Machine-learning estimates, not calculations

Ba(110) on LiCl(110) (rock salt structure) / ML-r2SCAN+rVV10 (remark: this method failed a lab check: a work of adhesion's change between two substrates) / work of separation: 0.48 J/m²
TiAl(101) on Ti-ended Ti3SiC2(0001) (312 MAX structure) / ML-r2SCAN+rVV10 (remark: this method has passed no lab check, and failed one on pairs that react) / work of separation: 3.94 J/m²
AgMg(110) in contact with Si-ended Mo5Si3(110) / ML-r2SCAN+rVV10 (remark: this method has passed no lab check, and failed one on pairs that react) / work of separation: 2.01 J/m²
LiGa(110)/Li(100) / ML-r2SCAN+rVV10 / work of separation: 1.21 J/m²
monoclinic MoO2(100)/CrB4(100) / ML-r2SCAN+rVV10 / work of separation: 2.57 J/m²
Li2S(110)/NaI(110) / ML-r2SCAN+rVV10 / work of separation: 0.29 J/m²
VRh3(110)/GaF3(01-12) / ML-r2SCAN+rVV10 (remark: this method failed a lab check: work of separation) / work of separation: 1.53 J/m²
TaSe3(10-1)/β-Co(100) / ML-r2SCAN+rVV10 / work of separation: 1.3 J/m²
ScNi2(111)/LaSe(100) / ML-r2SCAN+rVV10 / work of separation: 2.18 J/m²
Ac(111)/SiO2(110) [I-42d] / ML-r2SCAN+rVV10 (remark: this method failed a lab check: work of separation) / work of separation: 2.49 J/m²
MnGa(001)/PtSn(10-10) / ML-r2SCAN+rVV10 / work of separation: 2.52 J/m²
Nb(110)/ZrTe5(021) / ML-r2SCAN+rVV10 / work of separation: 2.35 J/m²
NiB(010)/YPd3(111) / ML-r2SCAN+rVV10 / work of separation: 2.87 J/m²
Fd-3m Ge(100) on P-3m1 CaZn2As2(10-11) / ML-r2SCAN+rVV10 / work of separation: 0.89 J/m²
Cu2GeS3(010)/PbSe(110) / ML-r2SCAN+rVV10 / work of separation: 0.53 J/m²
V3B2(100)/YCu5(11-21) / ML-r2SCAN+rVV10 / work of separation: 3.84 J/m²
V(110) in contact with Sr-ended SrHfO3(010) / ML-r2SCAN+rVV10 (remark: this method failed a lab check: a work of adhesion's change between two substrates) / work of separation: 1.47 J/m²
ScNbO4(010)/BeSiN2(010) / ML-r2SCAN+rVV10 / work of separation: 2.66 J/m²
ZrSi(010)/hexagonal MoS2(0001) / ML-r2SCAN+rVV10 (remark: this method failed a lab check: work of separation) / work of separation: 0.41 J/m²
Fm-3m SrS(100) on F-43m NbFeSb(110) / ML-r2SCAN+rVV10 / work of separation: 0.83 J/m²
AuZn(100)/PdGa(100) / ML-r2SCAN+rVV10 / work of separation: 2.36 J/m²
Ni3S2(10-11)/KLaTe2(0001) / ML-r2SCAN+rVV10 (remark: this method failed a lab check: work of separation) / work of separation: 0.29 J/m²
Cu(110)/Ba2ZnBi2(010) / ML-r2SCAN+rVV10 (remark: this method failed a lab check: work of separation) / work of separation: 1.36 J/m²
Pnma ZrPtGe(101) on P4/nmm LaOCl(001) / ML-r2SCAN+rVV10 (remark: this method failed a lab check: work of separation) / work of separation: 0.62 J/m²
Im-3m Na(111) on Fm-3m ThSe(100) / ML-r2SCAN+rVV10 / work of separation: 0.37 J/m²
HoTe(100)/Cu2ZnGeTe4(100) / ML-r2SCAN+rVV10 (remark: this method failed a lab check: work of separation) / work of separation: 0.84 J/m²
RbBr(100)/BaHCl(001) / ML-r2SCAN+rVV10 / work of separation: 0.17 J/m²
Nb2AlC(0001)/CsS(011) / ML-r2SCAN+rVV10 (remark: this method failed a lab check: work of separation) / work of separation: 2.18 J/m²
TaB2(0001)/YCu5(10-10) / ML-r2SCAN+rVV10 / work of separation: 3.62 J/m²
YB2(10-11)/Nb(100) / ML-r2SCAN+rVV10 / work of separation: 3.52 J/m²
P-6m2 MoP(0001) on Pm-3m LaB6(111) / ML-r2SCAN+rVV10 / work of separation: 3.6 J/m²
IrO2(110)/RuGe(100) / ML-r2SCAN+rVV10 (remark: this method failed a lab check: work of separation) / work of separation: 2.26 J/m²